Machine-learning estimates for materials that may not exist.

According to ML-DFT (r2SCAN), LiYC2O6 [R-3, rhombohedral] has a hole mass (in the ab plane) of 3.1 m_e.
According to ML-DFT (r2SCAN), ZrAs2 [P6222] has a plasmonic quality −ε1/ε2 at 633 nm of 0.03.
According to ML-DFT (r2SCAN), Zn6Th2Y9Ge9 [Cm, monoclinic] has a resistivity times mean free path along worst axis of 55 ×10⁻¹⁶ Ω m².
According to ML-r2SCAN+rVV10, neutral Va_Pd in PdCdCu2Se4 [I-42m, tetragonal] (palladium-rich environment) has a unrelaxed formation energy of 1.59 eV.
At the ML-DFT (r2SCAN) level, Pb6TaLu9O22 [Cm, monoclinic] (300 K) shows a four phonon percent of heat carrying phonons scattering of 14.7.
At the ML-r2SCAN+U shifted to the HSE06 gap level, Cr2CoMgBa2F14 [P21/c, monoclinic] shows a predicted onset above band gap of 0.381 eV.
At the ML-DFT (r2SCAN) level, Au2Cu3 [R-3m, rhombohedral] shows a longitudinal sound speed of 3.81 km/s.
At the ML-r2SCAN+rVV10 level, Mg15H10F6S2 [P-1, triclinic] shows a density of 2.19 g/cm³.
At the ML-DFT (r2SCAN) level, Cr3Ag8O12I2 [P63/m, hexagonal] shows a hole mass (in the ab plane) of 2.76 m_e.
According to ML-DFT (r2SCAN), AlZnSN [Pca21, orthorhombic] has a highest longitudinal phonon frequency at gamma of 757 cm-1.
At the ML-HSE06 + SOC level, Al0.875Ga0.125As/AlAs0.25P0.75 on GaAs0.5P0.5(110) shows a predicted first layer's gap of 1.67 eV.
At the ML-r2SCAN shifted to the HSE06 gap level, SnCuYSe2S [Cmcm, orthorhombic] shows a direct absorption at 589 nm of 0.1 per μm.
According to ML-DFT (r2SCAN), Sc5MoPt4 [P4/mmm] has a log moment slope with log volume of 5.86.
According to ML-DFT (r2SCAN), Sn4Co5Zn3Mn2Y5 [Pnma, orthorhombic] has a largest atomic moment of 3.75 μB.
According to ML-DFT (r2SCAN), AsNi3Ge [P21/m, monoclinic] has a plasmonic quality −ε1/ε2 at 633 nm of 0.21.
At the ML-DFT (r2SCAN) level, Cu3TlS2 [Pbcn, orthorhombic] shows a longitudinal sound speed of 2.97 km/s.
According to ML-DFT (r2SCAN), Co5Ag4Ba [P4/mmm, tetragonal] has a states at the Fermi level of 0.567 per eV per atom.
At the ML-r2SCAN+rVV10 level, RhSi(110) covered by Ag(001) shows a spacing of 1.71 Å.
At the ML-hybrid DFT (HSE06) level, WBiBa4NO7 [P-42m, tetragonal] shows a predicted least direct gap of 2.31 eV.
According to ML-r2SCAN+rVV10, Pb2Ag2S3 [C2/c, monoclinic] has a hole density of states mass of 1.70 m_e.
According to ML-r2SCAN+rVV10, HgK2Po [Fm-3m, cubic] has a predicted least direct gap of 1.92 eV.
At the ML-DFT (r2SCAN) level, Bi5Sc4Ba [P4/mmm, tetragonal] shows an absorption of a small sphere in water (700 to 1350 nm) of 5.21 μm²/μm³.
According to ML-r2SCAN with HSE06 band edges, Nb3Sn on Si(001), with segregated Pt (remark: this method failed a lab check) has a hole barrier of 0.61 eV.
At the ML-DFT (r2SCAN) level, Pb2Rh2In5CaLi3 [P-1, triclinic] shows a sunlight absorbed by an opaque piece of 37.7 %.